About these data: all values are estimated by a machine-learned model of the named method and are neither calculated nor measured. Some random noise has been added.

The value we adopt for the ML-predicted HSE06 attachment energy (one extra neutral interstitial joining a neutral cluster, positive if bound) of an extra Al atom between lattice sites held at a vacant site bordered by one Al in substitutional positions in silicon is 4.7 eV.
Note that the ML-predicted HSE06 total complex binding energy (summed formation energies of the neutral constituents minus that of the neutral cluster) for a monovacancy with one Sn and two C substituted in its first shell in Ge (Fd-3m) is 1.0 eV.
The entry for the Br-on-Si substitution next to the Cd_Ge substitutional defect in SiGe, ordered as zinc blende (the real alloy is random) records the ML-predicted HSE06 neutral-state binding energy as 2.66 eV.
With exchange and correlation described by ML-predicted HSE06, the complex binding energy (sum of the two neutral formation energies minus that of the neutral pair) for substitutional Ga on the Ge site directly beside an interstitial Mn atom in Ge is 1.05 eV.
Method: ML-predicted HSE06; property: stepwise interstitial binding energy; structure: the defect in Si (Fd-3m) made by adding the Au interstitial to the vacancy-dopant cluster In2V (remark: all defects neutral); value: 3.9 eV.
Property: pairwise binding energy; system: the Li interstitial immediately neighbouring C at an interstitial site in SiGe (remark: all defects neutral); ML-predicted HSE06 value: 1.0 eV.
Modelling the nearest-neighbour pair of the Cr_Ge substitutional defect and substitutional Cl in Ge with ML-predicted HSE06, one finds that the defect binding energy (pair and separate parts all uncharged, positive means bound) is 1.6 eV.
For the 1NN complex of a single Co interstitial with a single Mo atom replacing Si in silicon, the neutral complex binding energy at the ML-predicted HSE06 level of theory is 1.64 eV.
For a defect pair in SiGe, ordered as zinc blende (the real alloy is random) with substitutional Zn on the Ge site next to one Zn atom in an interstitial position (remark: all defects neutral), the ML-predicted HSE06 defect-defect binding energy is 2.0 eV.
For the nearest-neighbour configuration of the Y-on-Ge substitution and a single Li atom replacing Ge in germanium (remark: all defects neutral), we find the ML-predicted HSE06 pair binding energy to be about 2.9 eV.
